a-Si8B48N28H16 (at.%, mass density 2.475 g cm⁻³) by ML-r2SCAN+rVV10 (remark: a learned potential made the glass) -> modulus of elasticity in tension 261 GPa
amorphous 71.2HfO2·17.8Nb2O5·4.9La2O3·6.1TiO2 by ML-r2SCAN+rVV10 (remark: a learned potential made the glass) -> modulus of elasticity in tension 118 GPa
a-B51C20N29 (mass density 2.961 g cm⁻³) by ML-r2SCAN+rVV10 (remark: a learned potential made the glass) -> modulus of elasticity in tension 505 GPa
amorphous La47Al27Hf26 oxide by ML-r2SCAN+rVV10 (remark: a learned potential made the glass) -> modulus of elasticity in tension 102 GPa
a-Si7C34O6H53 (mass density 1.902 g cm⁻³) by ML-r2SCAN+rVV10 (remark: a learned potential made the glass) -> modulus of elasticity in tension 79 GPa
amorphous Si94Co6 oxynitride with 20% N by ML-r2SCAN+rVV10 (remark: a learned potential made the glass) -> modulus of elasticity in tension 98 GPa
amorphous 29.7Bi2O3·55.1GeO2·15.2La2O3 by ML-r2SCAN+rVV10 (remark: a learned potential made the glass) -> modulus of elasticity in tension 57 GPa
amorphous 37.1P2O5·48.5SiO2·14.4Al2O3 by ML-r2SCAN+rVV10 (remark: a learned potential made the glass) -> modulus of elasticity in tension 59 GPa
amorphous 72.4Ta2O5·27.6PbO by ML-r2SCAN+rVV10 (remark: a learned potential made the glass) -> modulus of elasticity in tension 75 GPa
a-As10Te12S78 by ML-r2SCAN+rVV10 (remark: a learned potential made the glass) -> modulus of elasticity in tension 12.0 GPa
amorphous 48.1La2O3·51.9HfO2 by ML-r2SCAN+rVV10 (remark: a learned potential made the glass) -> modulus of elasticity in tension 95 GPa
amorphous 65.3Al2O3·34.7MgO by ML-r2SCAN+rVV10 (remark: a learned potential made the glass) -> modulus of elasticity in tension 147 GPa
amorphous Ni4S57Te39 by ML-r2SCAN+rVV10 (remark: a learned potential made the glass) -> modulus of elasticity in tension 16.1 GPa
Ni62Au31As7 amorphous alloy by ML-DFT-r2SCAN (remark: a learned potential made the glass; the modulus is about 15% above a fully relaxed glass's) -> modulus of elasticity in tension 80 GPa
amorphous In53Se28Hf19 oxide by ML-r2SCAN+rVV10 (remark: a learned potential made the glass) -> modulus of elasticity in tension 90 GPa
amorphous 37.9La2O3·48.5HfO2·13.6Al2O3 by ML-r2SCAN+rVV10 (remark: a learned potential made the glass) -> modulus of elasticity in tension 101 GPa